Estimates from a network trained on simulations for real and hypothetical materials:

[ML-r²SCAN] Al0.47Si0.45Y0.08O0.845N0.587 glass (remark: a learned potential made the glass): total dielectric constant (electronic + ionic) = 9.0
[ML-r²SCAN] 69.3SiO2·28.1Y2O3·2.6Li2O glass (remark: a learned potential made the glass): total dielectric constant (electronic + ionic) = 9.9
[ML-r²SCAN] 41.4Al2O3·31Nb2O5·27.6HfO2 glass (remark: a learned potential made the glass): total dielectric constant (electronic + ionic) = 14.9
[ML-r²SCAN] amorphous La66Mo26Sn4Zr4 oxide (remark: a learned potential made the glass): total dielectric constant (electronic + ionic) = 21.4
[ML-r²SCAN] 57.5Ta2O5·42.5GeO2 glass (remark: a learned potential made the glass): total dielectric constant (electronic + ionic) = 14.5
[ML-r²SCAN] 59HfO2·31.7TiO2·9.3Ta2O5 glass (remark: a learned potential made the glass): total dielectric constant (electronic + ionic) = 21.4
[ML-r²SCAN] Pb0.53Lu0.4Si0.07O0.545N0.483 glass (remark: a learned potential made the glass): total dielectric constant (electronic + ionic) = 20.5
[ML-r²SCAN] amorphous Hf66Zr27Mo7 oxide (remark: a learned potential made the glass): total dielectric constant (electronic + ionic) = 20.2
[ML-r²SCAN] 35.1Al2O3·35.1SiO2·29.7TeO2 glass (remark: a learned potential made the glass): total dielectric constant (electronic + ionic) = 8.2
[ML-r²SCAN] 69SiO2·20SrO·11GeO2 glass (remark: a learned potential made the glass): total dielectric constant (electronic + ionic) = 6.18
[ML-r²SCAN] glassy Y2O3-Al2O3-La2O3 (molar ratio 83:13:4) (remark: a learned potential made the glass): total dielectric constant (electronic + ionic) = 17.6
[ML-r²SCAN] Ge29P5Te45Se21 glass (remark: a learned potential made the glass): total dielectric constant (electronic + ionic) = 18.9
[ML-r²SCAN] Si39C27N34 glass (ρ = 2.590 g/cm³) (remark: a learned potential made the glass): total dielectric constant (electronic + ionic) = 9.6
[ML-r²SCAN] amorphous Hf72Pb18Bi10 oxide (remark: a learned potential made the glass): total dielectric constant (electronic + ionic) = 20.9
[ML-r²SCAN] 74CaO·26SnO2 glass (remark: a learned potential made the glass): total dielectric constant (electronic + ionic) = 13.8
[ML-r²SCAN] 58SiO2·42TiO2 glass (remark: a learned potential made the glass): total dielectric constant (electronic + ionic) = 7.9